Estimates from a network trained on simulations for possibly hypothetical materials (not simulated directly):

With ML-r²SCAN+rVV10, we obtain for Se<sub>4</sub>H<sub>12</sub>CoN<sub>2</sub>O<sub>6</sub>Cr<sub>2</sub> (space group P2<sub>1</sub>/c) a ΔE to next VB (same spin) of 0.01 eV.
With ML-r²SCAN+rVV10, we obtain for RbPuH<sub>2</sub>F<sub>8</sub> (space group P321) a ΔE to next VB (same spin) of 0.01 eV.
Calculations on NaMoF<sub>6</sub> (space group P4<sub>2</sub>/m) with ML-r²SCAN+U+rVV10 yield a ΔE to next VB (same spin) of 0.01 eV.
Calculations on MnAl<sub>2</sub>Cl<sub>8</sub> (space group P2<sub>1</sub>) with ML-r²SCAN+U+rVV10 yield a ΔE to next VB (same spin) of 0.00 eV.